ML-r2SCAN with HSE06's shift gives glassy SiLaBaOx (Si:La:Ba = 64:27:9) (remark: a learned potential made the glass; this method failed a lab check) a predicted optical gap E_opt from Tauc extrapolation of 6.47 eV.
ML-r2SCAN predicts that Ta at infinite dilution in face-centered cubic gold has a solution energy referenced to the solute's elemental chemical potential of 0.41 eV.
ML-r2SCAN+rVV10 with HSE06 band edges predicts that Pnma BaH2(001) on R-3m RbPrSe2(10-14), fit 2 (remark: 4f levels left out) has a valence-band offset (BaH2 minus RbPrSe2) of -0.61 eV.
ML-r2SCAN predicts that the Ta-W-Ru compound Ta4WRu [P4/mmm] has a plasma frequency ωp of 5.45 eV.